# Learned estimates of DFT results for materials that may not exist

ML-r2SCAN run on In3Ca2Mg (Cmmm) finished: interband ε2 (0.75 eV) = 39.4
ML-r2SCAN run on La2Zn3Ge4 (Cmce, No. 64) finished: interband ε2 (0.75 eV) = 45.3
ML-r2SCAN run on Sr2Mg2ScAu6 (C2/m, No. 12) finished: interband ε2 (0.75 eV) = 49.5
ML-r2SCAN run on Ba3Fe8Ag12GeIr (Pmmm, No. 47) finished: interband ε2 (0.75 eV) = 42.3
ML-r2SCAN run on Hf28V3Te7C15S9 (P-6m2, No. 187) finished: interband ε2 (0.75 eV) = 33.6
ML-r2SCAN run on Cu2RuSn (Pmmn, No. 59) finished: interband ε2 (0.75 eV) = 36.2
ML-r2SCAN run on Sc2VMn3 (P63/mmc, No. 194) finished: interband ε2 (0.75 eV) = 41.2
ML-r2SCAN run on Zr6MnSb2 (P-62m, No. 189) finished: interband ε2 (0.75 eV) = 43.7
ML-r2SCAN run on Zr4Sc15Fe5Ru8 (I4/mcm, No. 140) finished: interband ε2 (0.75 eV) = 47.9
ML-r2SCAN run on Cr2Ni9Sn (P4/mmm, No. 123) finished: interband ε2 (0.75 eV) = 64
ML-r2SCAN run on Ni3Au3Mn2 (P-62m) finished: interband ε2 (0.75 eV) = 32.3
ML-r2SCAN+rVV10 run on CaAgBi2 (P4/nmm) finished: interband ε2 (0.75 eV) = 49.9
ML-r2SCAN run on Y2Co3Si5 (C2/c, No. 15) finished: interband ε2 (0.75 eV) = 35.2
ML-r2SCAN run on ordered Hf1.5Zr0.5SnC (P3m1, No. 156) finished: interband ε2 (0.75 eV) = 25.5
ML-r2SCAN run on PdRu2Ge4 (C2/m, No. 12) finished: interband ε2 (0.75 eV) = 23.5
ML-r2SCAN run on LaCa3Pd (Amm2, No. 38) finished: interband ε2 (0.75 eV) = 47.8